# Predictions of a model fitted to DFT for known or invented materials (not calculations)

ML-r2SCAN+U on a learned potential's paths predicts that O migration by the vacancy mechanism in PtCrO2 [R3] (path: the easiest) has a migration energy ΔE_m of 3.01 eV.

ML-r2SCAN on a learned potential's paths gives Ge migration by the vacancy mechanism in EuAl5Ge11 [P-3] (path: the easiest) a migration energy ΔE_m of 0.54 eV.